Using CuBNiSnO? Its ML-estimated hardness is 6.1 GPa.